Within ML-r²SCAN+rVV10 with HSE06 band edges, a Co (111) (Fm-3m) contact on Cu2ZnGeS4 (110) (I-42m) (remark: this method failed a lab check) is found to have an electron barrier of 0.65 eV.